At the ML-r²SCAN+rVV10 with HSE06 band edges level, LiOH(001) on a hexagonal MoS₂(0001) substrate shows a VBM of the film relative to the substrate of -0.60 eV.
At the ML-r²SCAN+rVV10 level, ScRh₃(110)/Sb(0001) (remark: this method failed a lab check) shows a work of separation of 3.05 J m⁻².
According to ML-HSE06 + SOC, Hg₀.₄₃₇₅Cd₀.₅₆₂₅S₀.₃₇₅Se₀.₆₂₅/In₀.₀₆₂₅Al₀.₅Ga₀.₄₃₇₅Sb, coherently strained to (001)-oriented InAs (remark: this method failed a lab check) has a VBM of the first layer relative to the second layer of -1.06 eV.
At the ML-r²SCAN+rVV10 level, Fr₄Cs₂Ag₃Cl₉ in Pnma, orthorhombic shows a valence-band hole effective mass of 5.1 mₑ.
At the ML-r2SCAN meta-GGA level, Cu2HfO4 in P21/c shows a r2SCAN electronic dielectric constant of 5.94.
At the ML-r2SCAN meta-GGA level, the (010) surface of Sr2AuIn5 in Cmcm shows a surface energy σ of 0.59 J m⁻².
At the ML-r²SCAN+rVV10 level, BeO(10-10)/Ba₂TiSi₂O₈(100), lattice match 2 (remark: this method failed a lab check) shows a work of separation of 1.00 J m⁻².
According to ML-r2SCAN meta-GGA, V₂Co₃Sn₂ in R3m, rhombohedral has a plasma frequency of 1.48 eV.
According to ML-r²SCAN+rVV10 with HSE06 band edges, ML Bi₂Te₃ on a TiN(110) electrode (remark: this method failed a lab check) has a Schottky barrier to the conduction band of -0.88 eV.
At the ML-r²SCAN+rVV10 level, C₆H₁₆IN in P2₁, monoclinic shows a valence-band hole effective mass of 9.2 mₑ.
According to ML-r²SCAN+rVV10 on a learned potential's paths, vacancy-mediated Cd self-diffusion in Cd₈Te₇O in F-43m, cubic (ion charge: 2, path: the easiest) has a migration energy of 0.76 eV.
According to ML-r2SCAN meta-GGA, a neutral Rh monovacancy in La₃Rh₂Ga₉ in Immm, orthorhombic (rhodium-rich environment) has a defect formation energy of 2.04 eV.